Ga0.1875In0.8125As/Al0.125Ga0.875As0.1875Sb0.8125 interface on InAs(001)
functional: ML-HSE06 with spin–orbit coupling
remark: this method failed a lab check
electron barrier from In0.8125Ga0.1875As into Al0.125Ga0.875As0.1875Sb0.8125: 0.77 eV

TiNbAs2 in P-3m1, (0001) surface
functional: ML-r2SCAN
work function Φ: 5.29 eV

ZnGa2Te3S in P1
functional: ML-r²SCAN and r²SCAN+rVV10
ε(0): 11.1

triclinic Ca3Ta6Nb2SiO18 in P1
functional: ML-r²SCAN+rVV10
average electron effective mass: 4.8 mₑ

monoclinic Cs3Ag2ZnBi2 in C2/m
functional: ML-HSE06
estimated band gap: 1.32 eV

amorphous S45Zn31Ga24 oxide
functional: ML-r²SCAN+rVV10
remark: a learned potential made the glass
Young modulus: 55 GPa

hexagonal Sc3Co2CuAl3 in P-62m
functional: ML-r2SCAN
ωp: 3.31 eV

Ba2Sc6BBrO12 in P-1
functional: ML-HSE06
estimated band gap: 5.14 eV

tetragonal SiAs2Se4 in P42/m
functional: ML-r²SCAN+rVV10
shear modulus G: 7.0 GPa

cubic Pu3Ga in Pm-3m
functional: ML-r2SCAN
formation energy per atom: -0.32 eV/atom

bcc Cr, dilute Sc impurity
functional: ML-r2SCAN
enthalpy of solution from the pure element: 1.50 eV

ZrTaGe3 in P63/mmc
functional: ML-r2SCAN
formation energy per atom: -0.42 eV/atom